Machine-learning estimates, not calculations

GeO2 (0001) (quartz type) with a Sc (0001) overlayer by estimated r2SCAN+rVV10 (remark: this method failed a lab check: a work of adhesion's change between two substrates) → interfacial work of separation 3.59 J/m²
Ti-terminated 312 MAX-type Ti3AlC2 (0001) with a Sr (001) overlayer by estimated r2SCAN+rVV10 (remark: this method has passed no lab check, and failed one on pairs that react) → interfacial work of separation 1.6 J/m²
tetragonal BaTiO3 (110) deposited on cubic K2PdCl6 (110) by estimated r2SCAN+rVV10 → interfacial work of separation 0.47 J/m²
tetragonal CoPt (101) deposited on trigonal BaMg2As2 (10-11) by estimated r2SCAN+rVV10 (remark: this method failed a lab check: work of separation) → interfacial work of separation 1.43 J/m²
antiperovskite Ti3InN (110) deposited on cubic BeS (110) by estimated r2SCAN+rVV10 (remark: this method failed a lab check: work of separation) → interfacial work of separation 1.76 J/m²
antiperovskite Ti3InN (110) deposited on tetragonal Zr3Te (101) by estimated r2SCAN+rVV10 → interfacial work of separation 2.99 J/m²
hexagonal Tc (10-11) deposited on cubic LuPd (111) by estimated r2SCAN+rVV10 → interfacial work of separation 3.5 J/m²
cubic CoSi2 (110) deposited on hexagonal BN (0001) by estimated r2SCAN+rVV10 (remark: this method failed a lab check: work of separation) → interfacial work of separation 0.37 J/m²
orthorhombic SrHfO3 (001) deposited on trigonal Si3N4 (10-10) by estimated r2SCAN+rVV10 → interfacial work of separation 3.67 J/m²
tetragonal TiAlN2 (110) [rock salt (100)] deposited on rhombohedral Ba2BiSbO6 (10-14) by estimated r2SCAN+rVV10 (remark: this method failed a lab check: work of separation) → interfacial work of separation 1.79 J/m²
P-4m2 AlInP2(100) [zincblende (110)] on R-3m SrCN2(01-12) by estimated r2SCAN+rVV10 → interfacial work of separation 1.33 J/m²
cubic Ir (110) deposited on MoSi2-type TaNi2 (112) by estimated r2SCAN+rVV10 → interfacial work of separation 6.48 J/m²